Co2(SnO3)Cl2 [P21/m], temperature: 300 K by ML-r2SCAN+U+rVV10 → isotopically pure lattice thermal conductivity 4.5 W/(m K)
BaMnNi2O5 [P21/c], at 300 K by ML-r2SCAN+U → isotopically pure lattice thermal conductivity 4.9 W/(m K)
HgIrCl6 [C2/c], temperature: 300 K by ML-r2SCAN+rVV10 → isotopically pure lattice thermal conductivity 0.90 W/(m K)
BaBi3O4SeCl [P4/nmm], temperature: 300 K by ML-r2SCAN+U → isotopically pure lattice thermal conductivity 2.41 W/(m K)